formula & space group & case & functional & remark & result \\
\hline
Bi12SiO20 & I-4 & (110) surface & ML-r²SCAN & - & ionization energy 5.3 eV \\
C$_{3}$H$_{6}$ClNO & No. 14 & - & ML-r2SCAN, with HSE06's ε∞ & - & ε$_{s}$ 4.1 \\
Al$_{0.125}$Ga$_{0.875}$P/gallium phosphide heterojunction, strained to Al$_{0.625}$Ga$_{0.375}$P (110) & - & - & ML-HSE06+SOC & this method failed a lab check & conduction band offset (second layer relative to the first layer) 0.0 eV \\
Pm-3m HoMg(100) on Pnma La2TiO5(001), fit 2 & - & - & ML-r2SCAN+rVV10 & this method failed a lab check & separation work 1.9 J m⁻² \\
CoBi$_{4}$O$_{7}$ & No. 63 & - & ML-HSE & - & predicted band gap 2.5 eV \\
CoNi5As & I222 & - & ML-r²SCAN & - & E$_{form}$ 0.0 eV per atom \\
Tl$_{2}$SnS$_{2}$O$_{9}$F$_{4}$ & No. 5 & (11$\bar{1}$) surface plane & ML-r2SCAN+rVV10 & - & ionization energy 8.6 eV \\
NaCdInP2 & P-4m2 & - & ML-r²SCAN & - & optical dielectric constant calculated with r2SCAN 10 \\
ZrAu3 & P-3m1 & - & ML-r²SCAN & - & shear modulus 36 GPa \\
titanium (0001)/ML bismuth selenide contact & - & - & ML-r2SCAN+rVV10 with HSE06 band edges & this method failed a lab check & Schottky barrier to the conduction band -0.4 eV \\
hafnium ditelluride/ML gallium telluride contact & - & - & ML-r2SCAN+rVV10 & - & energy per unit area to separate the interface into unrelaxed slabs 0.2 J m⁻² \\
Th$_{2}$PON & No. 156 & (0001) surface plane, from the bulk band edges & ML-r²SCAN & - & ionization energy 4.4 eV \\
Bi$_{2}$GeS$_{5}$ & No. 14 & - & ML-r2SCAN+rVV10 & - & E$_{form}$ -0.4 eV per atom \\
Zn$_{8}$TeSe$_{4}$S$_{3}$ & No. 156 & - & ML-HSE & - & predicted band gap 1.6 eV \\
NbOsSe$_{4}$ homobilayer & - & - & ML-r2SCAN+rVV10 & this method failed a lab check & interfacial work of separation 0.37 J m⁻² \\
BaCd$_{2}$O$_{3}$ & No. 44 & - & ML-r²SCAN & - & shear modulus 23 GPa \\
TbAsO$_{4}$ (terbium arsenate) & No. 88 & As monovacancy & ML-r2SCAN with HSE06 band edges & further charges may be stable; 4f levels left out & acceptor level (0/−) above E$_{v}$ 3.1 eV \\
amorphous Cr53Al47 oxide & - & - & ML-r2SCAN+rVV10 & a learned potential made the glass & tensile modulus 75 GPa \\
CuPd (110) deposited on beryllium aluminate (100) (olivine structure) & - & - & ML-r2SCAN+rVV10 with HSE06 band edges & - & Schottky barrier to the conduction band 5.5 eV \\
AgCuSe (copper silver selenide) & No. 63 & at 300 K & ML-r²SCAN & - & lattice thermal conductivity κ$_{pure}$ of isotopically pure material 0.9 W/(m·K) \\
tetragonal Zr$_{5}$Te$_{4}$ (110) on cubic lead titanate (100) & - & - & ML-r2SCAN+rVV10 & this method failed a lab check & separation work 1.3 J m⁻² \\
O$_{2}$C & No. 225 & N incorporated on the O sublattice & ML-r2SCAN with HSE06 band edges & further charges may be stable & donor level (+/0) above E$_{v}$ 1.3 eV \\
Mg$_{8}$Co$_{3}$Pd & No. 21 & - & ML-r²SCAN & - & predicted band gap 0.0 eV \\
LiSc$_{2}$ & No. 63 & - & ML-r²SCAN & - & shear modulus 22 GPa \\